Estimates for ideal, clean interfaces

crystal & theory & remark & result \\
\hline
Sn (100)/InAs (100) & ML-estimated r2SCAN+rVV10 & this method failed a lab check: work of separation & work per unit area to separate the interface into two free surfaces 0.9 J/m² \\
Immm K2PtS2(001) on Cmc21 Gd3GaO6(110) & ML-estimated r2SCAN+rVV10 & - & work per unit area to separate the interface into two free surfaces 0.9 J/m² \\
Pnnm FeP2(101) on Fm-3m Na2Se(111) & ML-estimated r2SCAN+rVV10 & - & work per unit area to separate the interface into two free surfaces 0.4 J/m² \\
Nb$_{5}$Te$_{4}$ (100)/ScB$_{2}$ (11$\bar{2}$0) & ML-estimated r2SCAN+rVV10 & - & work per unit area to separate the interface into two free surfaces 1 J/m² \\
CaTi$_{2}$O$_{4}$ (001)/PrHg (111) & ML-estimated r2SCAN+rVV10 & - & work per unit area to separate the interface into two free surfaces 1.8 J/m² \\
P63/mmc SrAgP(0001) on R-3m Bi2Te3(0001) & ML-estimated r2SCAN+rVV10 & - & work per unit area to separate the interface into two free surfaces 0.8 J/m² \\
CaAg (010)/SrIn$_{2}$P$_{2}$ (0001) & ML-estimated r2SCAN+rVV10 & this method failed a lab check: work of separation & work per unit area to separate the interface into two free surfaces 1.7 J/m² \\
Pm-3m FeNi3(100) on P4/mmm CuAu(001) & ML-estimated r2SCAN+rVV10 & - & work per unit area to separate the interface into two free surfaces 4 J/m² \\
FeRh (110)/Cu (100) & ML-estimated r2SCAN+rVV10 & - & work per unit area to separate the interface into two free surfaces 3.9 J/m² \\
hexagonal Si$_{3}$N$_{4}$ (10$\bar{1}$0)/SnTe (111) & ML-estimated r2SCAN+rVV10 & - & work per unit area to separate the interface into two free surfaces 1.2 J/m² \\
Pm-3m NbO(100) on R-3m LiRhO2(10-14) & ML-estimated r2SCAN+rVV10 & this method failed a lab check: work of separation & work per unit area to separate the interface into two free surfaces 4.4 J/m² \\
Re (0001) in contact with rock salt-structured NaCl (001) & ML-estimated r2SCAN+rVV10 & this method failed a lab check: a work of adhesion's change between two substrates & reversible work per unit area to separate the interface into two free surfaces 0.4 J/m² \\
InGaP$_{2}$ (100) [zincblende (110)]/FeSe$_{2}$ (101) & ML-estimated r2SCAN+rVV10 & - & work per unit area to separate the interface into two free surfaces 0.9 J/m² \\
Bi (01$\bar{1}$2)/ErMg (100) & ML-estimated r2SCAN+rVV10 & - & work per unit area to separate the interface into two free surfaces 2.1 J/m² \\
P4mm BaTiO3(110) on Fd-3m ZnAl2O4(110) & ML-estimated r2SCAN+rVV10 & - & work per unit area to separate the interface into two free surfaces 2.8 J/m² \\
Ni$_{3}$C (10$\bar{1}$4)/ScGe (111) & ML-estimated r2SCAN+rVV10 & - & work per unit area to separate the interface into two free surfaces 3.3 J/m² \\
Hf$_{5}$Si$_{3}$ (0001)/Cu$_{2}$HgSiSe$_{4}$ (010) & ML-estimated r2SCAN+rVV10 & this method failed a lab check: work of separation & work per unit area to separate the interface into two free surfaces 2.6 J/m² \\
Re (0001) in contact with fluorite-structured ThO$_{2}$ (111) & ML-estimated r2SCAN+rVV10 & this method failed a lab check: a work of adhesion's change between two substrates & reversible work per unit area to separate the interface into two free surfaces 1.2 J/m² \\
Ti$_{3}$AlC$_{2}$ (0001)/ZnGeN$_{2}$ (100) & ML-estimated r2SCAN+rVV10 & this method failed a lab check: work of separation & work per unit area to separate the interface into two free surfaces 4.2 J/m² \\
RbTmO$_{2}$ (10$\bar{1}$4)/RbSmSe$_{2}$ (10$\bar{1}$4) & ML-estimated r2SCAN+rVV10 & - & work per unit area to separate the interface into two free surfaces 0.7 J/m² \\
Mg$_{2}$PN$_{3}$ (100)/La$_{4}$Ti$_{3}$O$_{12}$ (01$\bar{1}$2) & ML-estimated r2SCAN+rVV10 & - & work per unit area to separate the interface into two free surfaces 1.7 J/m² \\
A15 W (110)/LaS (100) & ML-estimated r2SCAN+rVV10 & - & work per unit area to separate the interface into two free surfaces 2.2 J/m² \\
HoHg (110)/Ti$_{3}$InN (111) & ML-estimated r2SCAN+rVV10 & - & work per unit area to separate the interface into two free surfaces 2.8 J/m² \\
PrB$_{6}$ (111)/Si (111) & ML-estimated r2SCAN+rVV10 & this method failed a lab check: work of separation & work per unit area to separate the interface into two free surfaces 2 J/m² \\